Surrogate-model predictions

When a C atom at an interstitial site beside substitutional Hf on the Al sublattice in 2H-AlN is calculated with estimated HSE06 (remark: shallow levels aren't counted), the +1/0 level relative to the VBM is 2.79 eV. When La on the Hf sublattice and an extra Ni atom between lattice sites on neighbouring sites in monoclinic HfO2 (P21/c) is calculated with ML-predicted HSE06 (remark: shallow levels aren't counted), the position of the +1/0 level above the VBM is 2.5 eV. We ran surrogate HSE06 on substitutional Si on the Al site as a nearest neighbour of S on the O sublattice in theta-Al2O3 (remark: shallow levels aren't counted) and found that its E(+3/+1) − E_VBM is 0.54 eV. We ran estimated HSE06 on a nearest-neighbor pair of a C atom occupying a Zr site and C in place of one O atom in monoclinic ZrO2 (remark: shallow levels aren't counted) and found that its +4/+2 thermodynamic level (from VBM) is 2.72 eV. We ran ML-predicted HSE06 on Re occupying one Ga site with Ta occupying one Ga site as its nearest neighbour in zinc-blende GaP (remark: shallow levels aren't counted) and found that its thermodynamic +3/+2 level above the valence band is 0.15 eV. When one Mg atom in place of a host Ga atom adjacent to P substituting for Ga in zinc-blende GaAs (F-43m) is calculated with estimated HSE06 (remark: shallow levels aren't counted), the position of the 0/-1 level above the VBM is 1.1 eV. We ran ML-predicted HSE06 on interstitial Be next to interstitial Co in 4H-SiC (remark: shallow levels aren't counted) and found that its position of the +3/+1 level above the VBM is 1.21 eV. We ran surrogate HSE06 on substitutional vanadium complexed with substitutional N in Si-I (remark: shallow levels aren't counted) and found that its acceptor ionization energy (0/-1) is 1.09 eV. We ran surrogate HSE06 on Na on Zr's site next to Sn on Si's site in zircon (ZrSiO4) (remark: shallow levels aren't counted) and found that its +2/+1 level relative to the VBM is 0.01 eV. We ran estimated HSE06 on Hf on Ga's site next to Mn on Ga's site in wurtzite GaN (remark: shallow levels aren't counted) and found that its transition level above valence band (+1/0) is 1.2 eV. When a complex of a carbon vacancy and an extra, interstitial fluorine atom in C (Fd-3m) is calculated with estimated HSE06 (remark: shallow levels aren't counted), the -2/-3 level, VBM-referenced is 4.9 eV. When W on Sn's site next to interstitial H in litharge-type SnO is calculated with estimated HSE06 (remark: shallow levels aren't counted), the location of ε(+3/+1) above the valence band edge is 0.19 eV. We ran estimated HSE06 on Mn on W's site next to Zn on W's site in 2H-WSe2 (P63/mmc) (remark: shallow levels aren't counted) and found that its +1/0 level relative to the VBM is 0.05 eV. We ran ML-predicted HSE06 on the nearest-neighbour configuration of an extra K atom between lattice sites and F occupying one N site in sinoite (Si2N2O) (remark: shallow levels aren't counted) and found that its thermodynamic +3/+1 level above the valence band is 2.04 eV. We ran ML-estimated HSE06 on a nearest-neighbor pair of P at an Y site and Ge substituting for Y in cubic Y2O3 (remark: shallow levels aren't counted) and found that its energy of the -3/-4 transition above the valence band top is 5.58 eV. We ran estimated HSE06 on substitutional phosphorus on the oxygen sublattice next to sulfur on the oxygen site in alpha-quartz SiO2 (remark: shallow levels aren't counted) and found that its +2/+1 level relative to the VBM is 1.47 eV. When interstitial Cr in the first coordination shell of Hf occupying one Zn site in wurtzite ZnO is calculated with ML-HSE06 (remark: shallow levels aren't counted), the transition level above valence band (+3/+2) is 1.19 eV. We ran ML-HSE06 on a complex of In replacing a La atom and an O_i interstitial in hexagonal La2O3 (P-3m1) (remark: shallow levels aren't counted) and found that its +2/0 level, VBM-referenced is 0.91 eV. We ran ML-estimated HSE06 on the Zr-on-Sr substitution directly beside Mo on the Ti sublattice in tetragonal SrTiO3 (remark: shallow levels aren't counted) and found that its +2/+1 thermodynamic level (from VBM) is 3.22 eV. We ran surrogate HSE06 on a complex of zirconium substituting for silicon and interstitial iron in β-Si3N4 (remark: shallow levels aren't counted) and found that its ε(+1/0) above the valence band maximum is 2.91 eV. We ran ML-estimated HSE06 on F at a site normally held by As with a single F atom replacing As as its nearest neighbour in zinc-blende AlAs (F-43m) (remark: shallow levels aren't counted) and found that its +2/0 charge-state transition energy above the VBM is 1 eV. We ran surrogate HSE06 on Ag in place of one In atom next to a Zn atom occupying an In site in zinc-blende InP (remark: shallow levels aren't counted) and found that its E(-2/-3) − E_VBM is 0.97 eV. We ran estimated HSE06 on Mn on the Mo site paired with Se on the S site in molybdenite (MoS2) (P63/mmc) (remark: shallow levels aren't counted) and found that its (0/-1) level measured from the valence band maximum is 0.88 eV. We ran ML-estimated HSE06 on a complex of substitutional C on the Ti site and a single Mg atom replacing Ti at nearest-neighbour separation in anatase TiO2 (I41/amd) (remark: shallow levels aren't counted) and found that its location of ε(0/-2) above the valence band edge is 1.43 eV. When the F_Ge substitutional defect and interstitial O side by side in zinc-blende SiGe (F-43m) (an ordered alloy) is calculated with ML-HSE06 (remark: shallow levels aren't counted), the +3/+2 level relative to the VBM is 0.07 eV. When Cl substituting for O next to Si replacing an O atom in rhombohedral LaAlO3 (R-3c) is calculated with ML-HSE06 (remark: shallow levels aren't counted), the +7/+5 level relative to the VBM is 1.84 eV. When the O vacancy beside a Si_O substitution in wurtzite BeO is calculated with ML-HSE06 (remark: shallow levels aren't counted), the transition level above valence band (-2/-4) is 8.95 eV. When substitutional rhenium on the zinc sublattice next to titanium on the zinc site in crystalline InGaZnO4, with Ga and Zn ordered in rows is calculated with ML-predicted HSE06 (remark: shallow levels aren't counted), the thermodynamic +6/+5 level above the valence band is 0.64 eV. When a complex of a chlorine interstitial defect and a vanadium interstitial defect in zinc-blende ZnS is calculated with ML-HSE06 (remark: shallow levels aren't counted), the transition level above valence band (+1/0) is 1.81 eV. We ran ML-predicted HSE06 on the Hf_B-Cl_i pair in cubic BAs (F-43m) (remark: shallow levels aren't counted) and found that its (+2/+1) level measured from the valence band maximum is 0.48 eV.